Neural-network predictions for possibly hypothetical materials.

At the ML-HSE06+SOC level, ZnSe0.75Te0.25/Zn0.625Mg0.375Se on GaAs(001) (remark: this method failed a lab check) shows a ΔE_v (ZnSe0.75Te0.25 relative to Zn0.625Mg0.375Se) of 0.77 eV.

At the ML-HSE06+SOC level, the In0.3125Al0.6875N/In0.125Al0.875N interface on GaN(10−10) (remark: this method failed a lab check) shows a ΔE_v (In0.3125Al0.6875N relative to In0.125Al0.875N) of 0.31 eV.

At the ML-HSE06+SOC level, the GaSb/Hg0.5Cd0.3125Mg0.1875Se interface on InP(001) (remark: this method failed a lab check) shows a ΔE_v (GaSb relative to Hg0.5Cd0.3125Mg0.1875Se) of 1.27 eV.

According to ML-HSE06+SOC, In0.125Ga0.875P/Hg0.1875Zn0.8125S on GaP(001) (remark: this method failed a lab check) has a ΔE_v (In0.125Ga0.875P relative to Hg0.1875Zn0.8125S) of 0.80 eV.

According to ML-HSE06+SOC, the In0.1875Ga0.8125As0.0625Sb0.9375/Zn0.3125Mg0.6875Te interface on GaSb(001) (remark: this method failed a lab check) has a ΔE_v (In0.1875Ga0.8125As0.0625Sb0.9375 relative to Zn0.3125Mg0.6875Te) of 1.19 eV.

According to ML-HSE06+SOC, the Cd0.4375Mg0.5625S/Zn0.9375Mg0.0625S0.3125Se0.6875 interface on GaAs(001) (remark: this method failed a lab check) has a ΔE_v (Cd0.4375Mg0.5625S relative to Zn0.9375Mg0.0625S0.3125Se0.6875) of -0.92 eV.

According to ML-HSE06+SOC, the In0.3125Al0.375Ga0.3125As/Si0.4375Ge0.5625 interface on Al0.5Ga0.5P(001) (remark: this method failed a lab check) has a ΔE_v (In0.3125Al0.375Ga0.3125As relative to Si0.4375Ge0.5625) of -0.23 eV.

At the ML-HSE06+SOC level, the In0.6875Ga0.3125Sb/AlSb interface on InAs0.3125Sb0.6875(001) (remark: this method failed a lab check) shows a ΔE_v (In0.6875Ga0.3125Sb relative to AlSb) of 0.32 eV.

According to ML-HSE06+SOC, the In0.375Al0.0625Ga0.5625As/Al0.3125Ga0.6875As0.4375Sb0.5625 interface on In0.25Ga0.75As(001) (remark: this method failed a lab check) has a ΔE_v (In0.375Al0.0625Ga0.5625As relative to Al0.3125Ga0.6875As0.4375Sb0.5625) of -0.45 eV.

At the ML-HSE06+SOC level, the ZnS0.1875Te0.8125/Hg0.125Mg0.875Se interface on InP(110) (remark: this method failed a lab check) shows a ΔE_v (ZnS0.1875Te0.8125 relative to Hg0.125Mg0.875Se) of 1.36 eV.

At the ML-HSE06+SOC level, the Si0.1875Ge0.6875Sn0.125/Si0.84375Ge0.15625 interface on Si(001) (remark: this method failed a lab check) shows a ΔE_v (Si0.1875Ge0.6875Sn0.125 relative to Si0.84375Ge0.15625) of 0.97 eV.

According to ML-HSE06+SOC, the ZnO/In0.1875Al0.625Ga0.1875N interface on GaN(0001) (remark: this method failed a lab check) has a ΔE_v (ZnO relative to In0.1875Al0.625Ga0.1875N) of 0.31 eV.

According to ML-HSE06+SOC, In0.4375Ga0.5625As0.625P0.375/Al0.8125Ga0.1875As on GaAs(001) (remark: this method failed a lab check) has a ΔE_v (In0.4375Ga0.5625As0.625P0.375 relative to Al0.8125Ga0.1875As) of 0.41 eV.

According to ML-HSE06+SOC, the In0.3125Ga0.6875As0.5Sb0.5/Al0.25Ga0.75As0.75Sb0.25 interface on InP(001) (remark: this method failed a lab check) has a ΔE_v (In0.3125Ga0.6875As0.5Sb0.5 relative to Al0.25Ga0.75As0.75Sb0.25) of 0.32 eV.

At the ML-HSE06+SOC level, the GaAs/Hg0.1875Cd0.8125S interface on Al0.75Ga0.25P(001) (remark: this method failed a lab check) shows a ΔE_v (GaAs relative to Hg0.1875Cd0.8125S) of 1.20 eV.

At the ML-HSE06+SOC level, In0.0625Ga0.9375N/GaN on ZnO(0001) (remark: this method failed a lab check) shows a ΔE_v (In0.0625Ga0.9375N relative to GaN) of 0.01 eV.

According to ML-HSE06+SOC, Al0.1875Ga0.8125N/In0.1875Al0.6875Ga0.125N on Al0.5625Ga0.4375N(10−10) (remark: this method failed a lab check) has a ΔE_v (Al0.1875Ga0.8125N relative to In0.1875Al0.6875Ga0.125N) of 0.13 eV.

At the ML-HSE06+SOC level, the In0.75Al0.1875Ga0.0625As0.625Sb0.375/AlSb interface on Al0.75Ga0.25Sb(001) (remark: this method failed a lab check) shows a ΔE_v (In0.75Al0.1875Ga0.0625As0.625Sb0.375 relative to AlSb) of 0.07 eV.

According to ML-HSE06+SOC, the Hg0.25Cd0.75S0.0625Te0.9375/Hg0.625Mg0.375Te interface on CdTe(001) (remark: this method failed a lab check) has a ΔE_v (Hg0.25Cd0.75S0.0625Te0.9375 relative to Hg0.625Mg0.375Te) of 0.03 eV.

At the ML-HSE06+SOC level, the In0.25Ga0.75As/In0.3125Al0.1875Ga0.5As0.75Sb0.25 interface on GaSb(001) (remark: this method failed a lab check) shows a ΔE_v (In0.25Ga0.75As relative to In0.3125Al0.1875Ga0.5As0.75Sb0.25) of 0.01 eV.

According to ML-HSE06+SOC, the InAs0.4375P0.5625/In0.6875Ga0.3125As0.375P0.625 interface on In0.875Al0.125P(001) (remark: this method failed a lab check) has a ΔE_v (InAs0.4375P0.5625 relative to In0.6875Ga0.3125As0.375P0.625) of 0.12 eV.

According to ML-HSE06+SOC, In0.5Ga0.5As0.9375P0.0625/Al0.4375Ga0.5625As0.8125Sb0.1875 on Ge(110) (remark: this method failed a lab check) has a ΔE_v (In0.5Ga0.5As0.9375P0.0625 relative to Al0.4375Ga0.5625As0.8125Sb0.1875) of 0.09 eV.

According to ML-HSE06+SOC, the Al0.9375Ga0.0625As0.5P0.5/Si interface on GaAs(110) (remark: this method failed a lab check) has a ΔE_v (Al0.9375Ga0.0625As0.5P0.5 relative to Si) of -0.60 eV.

According to ML-HSE06+SOC, the In0.5625Ga0.4375As/Al0.125Ga0.875As interface on Ge(110) (remark: this method failed a lab check) has a ΔE_v (In0.5625Ga0.4375As relative to Al0.125Ga0.875As) of 0.34 eV.

At the ML-HSE06+SOC level, the In0.5Ga0.5As/AlAs0.6875Sb0.3125 interface on InP(001) (remark: this method failed a lab check) shows a ΔE_v (In0.5Ga0.5As relative to AlAs0.6875Sb0.3125) of 0.13 eV.

At the ML-HSE06+SOC level, the Al0.1875Ga0.8125N/Mg0.3125Zn0.6875O interface on ZnO(0001) (remark: this method failed a lab check) shows a ΔE_v (Al0.1875Ga0.8125N relative to Mg0.3125Zn0.6875O) of 0.16 eV.

According to ML-HSE06+SOC, the In0.375Al0.625As0.75P0.25/In0.125Ga0.875P interface on GaAs(110) (remark: this method failed a lab check) has a ΔE_v (In0.375Al0.625As0.75P0.25 relative to In0.125Ga0.875P) of 0.09 eV.

According to ML-HSE06+SOC, the In0.125Al0.875P/AlAs0.5625P0.4375 interface on In0.0625Al0.9375As(001) (remark: this method failed a lab check) has a ΔE_v (In0.125Al0.875P relative to AlAs0.5625P0.4375) of -0.15 eV.

According to ML-HSE06+SOC, the In0.125Ga0.875As/Ge0.875Sn0.125 interface on GaAs(001) (remark: this method failed a lab check) has a ΔE_v (In0.125Ga0.875As relative to Ge0.875Sn0.125) of -0.77 eV.

At the ML-HSE06+SOC level, Al0.625Ga0.375As0.3125P0.6875/In0.3125Al0.6875As on GaAs(001) (remark: this method failed a lab check) shows a ΔE_v (Al0.625Ga0.375As0.3125P0.6875 relative to In0.3125Al0.6875As) of -0.31 eV.

At the ML-HSE06+SOC level, the InP0.8125Sb0.1875/GaSb interface on InP(001) (remark: this method failed a lab check) shows a ΔE_v (InP0.8125Sb0.1875 relative to GaSb) of -0.78 eV.

According to ML-HSE06+SOC, the Ge/In0.125Al0.875As0.125P0.875 interface on Si(001) (remark: this method failed a lab check) has a ΔE_v (Ge relative to In0.125Al0.875As0.125P0.875) of 1.59 eV.